Estimates for ideal, clean interfaces

surrogate r2SCAN+rVV10 run on cerium (111) in contact with fluorite-type nickel disilicide (110) (remark: this method has passed no lab check, and failed one on pairs that react) finished: work of separation = 3 J/m²
surrogate r2SCAN+rVV10 run on body-centered cubic molybdenum (111)/monoclinic Ni3Sn4 (20-1) interface finished: work of separation = 3.4 J/m²
surrogate r2SCAN+rVV10 run on I4/mmm Ca4Sb2O(001) on P42/mnm NiF2(100) finished: work of separation = 1 J/m²
surrogate r2SCAN+rVV10 run on orthorhombic Cu2SnTe3 (010)/trigonal Sb2Te (0001) interface finished: work of separation = 0.3 J/m²
surrogate r2SCAN+rVV10 run on cubic germanium (111)/trigonal calcium magnesium nitride (10-11) interface finished: work of separation = 1.1 J/m²
surrogate r2SCAN+rVV10 run on orthorhombic Y4C5 (010)/body-centered cubic potassium (100) interface finished: work of separation = 0.8 J/m²
surrogate r2SCAN+rVV10 run on face-centered cubic rhodium (111)/hexagonal cadmium sulfide (0001)A interface (remark: this method failed a lab check: work of separation) finished: work of separation = 2 J/m²
surrogate r2SCAN+rVV10 run on full-Heusler Co2MnAl (111)/cubic gallium phosphide (110) interface (remark: this method failed a lab check: work of separation) finished: work of separation = 2.9 J/m²